Properties predicted by machine learning for materials that may not exist (not first-principles results):

At the ML-r2SCAN level, rhombohedral Ni2AuB3 (No. 161) shows a shear modulus G of 70 GPa.